The numbers that follow are not calculations or measurements: all are machine-learned estimates of what the specified method would give. Some random noise has been added.

Note that the estimated HSE06 association energy (positive = bound) for neutral defects for interstitial Co next to interstitial Na in BN (F-43m) is 2.7 eV.
Within estimated r2SCAN+rVV10, the relaxed separation energy per unit area for the interface between Cu (111) and Li2SiO3 (100) (lithium metasilicate type) containing oxygen at a coverage of 1/3 ML (remark: this method failed a lab check: a work of adhesion's change between two substrates) comes to about 0.6 J/m^2.
Estimated r2SCAN+rVV10 | the Mo (110)/Si-terminated CoSi (111) (FeSi type) junction incorporating 8.0e14 nitrogen atoms per square centimetre (remark: this method has passed no lab check, and failed one on pairs that react) | separation energy per unit area (after relaxation, impurity kept on the side that minimizes the energy) | 3.2 J/m^2
For the E_b (neutral pair from neutral constituents, positive = bound) for a nearest-neighbor Mn_i–Ni_i pair in α-Ge, the estimated HSE06 value is 0.97 eV.
The short answer is that the estimated r2SCAN solute segregation energy (energy with the dopant at its preferred interface site less that with it in the semiconductor) for a single iron interstitial at the plane of contact between Er5Si3 and Si (100) (remark: an idealized interface) is about -1.94 eV.
The estimated r2SCAN+rVV10 data give the interfacial work of separation (both surfaces relaxed, impurity retained by the one that binds it more strongly) for LiNbO3 (11-20) (lithium niobate type) covered first with oxygen at 4.9 atoms per nm² and then with Cu (111) (remark: this method failed a lab check: a work of adhesion's change between two substrates) as about 1.25 J/m^2.
In estimated HSE06, the binding energy (positive if they attract) (between neutral defects) associated with the complex formed by the hafnium interstitial and substitutional vanadium in Ge is 1.60 eV.
[estimated r2SCAN] The minimum segregation energy (interface minus semiconductor interior, at the most favourable site) for an interstitial nickel atom at the interface of Si (111) with an overlayer of Cu (remark: an idealized interface) is -1.4 eV.
Within the estimated HSE06 approximation, the binding energy (neutral defects, energy cost of separating the pair) for a complex of Nb at the Ga position and Cl at the Sb position in GaSb takes the value 0.81 eV.
Method: estimated r2SCAN; property: interfacial segregation energy (energy at the preferred interface site, taking the semiconductor interior as zero); structure: carbon occupying one Si site at the interface that Si (100) forms with amorphous SnO2 (remark: an idealized interface; a learned potential made the glass); value: about -2.1 eV.
We report the estimated r2SCAN solute segregation energy (energy with the dopant at its preferred interface site less that with it in the semiconductor) for an extra hafnium atom between lattice sites sitting between the Rh2Si film and the Si (111) surface (remark: an idealized interface) as -3.8 eV.
Evaluating the association energy (neutral pair from neutral constituents, positive = bound) for the Cl(i)–Ba(Ga) pair in cubic GaAs with estimated HSE06 gives about 1.7 eV.
